Machine-learning estimates for real and hypothetical materials:

Crystal & Space group & Theory & Result \\
\hline
Sc3Co21W21C8 & P4/mmm & ML-r2SCAN & Poisson's ratio 0.286 \\
Pd(AsF$_{6}$)$_{2}$ & P$\bar{1}$ & ML-r2SCAN+rVV10 & vibrational free energy at 50 K 63.6 meV atom⁻¹ \\